Estimates for ideal, clean interfaces

{"formula": "TaGe2(10-10) deposited on CdSiAs2(110)", "xc": "estimated r2SCAN+rVV10", "remark": "this method failed a lab check: work of separation", "work of separation (WoS) [J m-2]": 1.53}
{"formula": "Cu(111) deposited on TiGe2(001)", "xc": "estimated r2SCAN+rVV10", "work of separation (WoS) [J m-2]": 2.92}
{"formula": "Ti3Al(0001) deposited on PaIr3(110)", "xc": "estimated r2SCAN+rVV10", "work of separation (WoS) [J m-2]": 5.4}
{"formula": "Ru(0001) deposited on V3S(100)", "xc": "estimated r2SCAN+rVV10", "work of separation (WoS) [J m-2]": 4.28}
{"formula": "YbPd(111) deposited on Mo2N(001)", "xc": "estimated r2SCAN+rVV10", "work of separation (WoS) [J m-2]": 2.88}
{"formula": "MgSe(100) deposited on Cu3TaSe4(100)", "xc": "estimated r2SCAN+rVV10", "work of separation (WoS) [J m-2]": 0.84}
{"formula": "PdAs2(110) deposited on Si(100)", "xc": "estimated r2SCAN+rVV10", "remark": "this method failed a lab check: work of separation", "work of separation (WoS) [J m-2]": 1.9}
{"formula": "HfW2(100) deposited on TmIn3(100)", "xc": "estimated r2SCAN+rVV10", "work of separation (WoS) [J m-2]": 3.56}
{"formula": "MgAg(110) deposited on GaAs(110)", "xc": "estimated r2SCAN+rVV10", "remark": "this method failed a lab check: work of separation", "work of separation (WoS) [J m-2]": 1.33}
{"formula": "MoP(10-10) deposited on LuVO4(110)", "xc": "estimated r2SCAN+rVV10", "remark": "this method failed a lab check: work of separation", "work of separation (WoS) [J m-2]": 0.6}
{"formula": "PrPt2(110) deposited on AlTi4N3(0001)", "xc": "estimated r2SCAN+rVV10", "work of separation (WoS) [J m-2]": 4.2}
{"formula": "Sm(0001) deposited on TiRe(100)", "xc": "estimated r2SCAN+rVV10", "work of separation (WoS) [J m-2]": 4.06}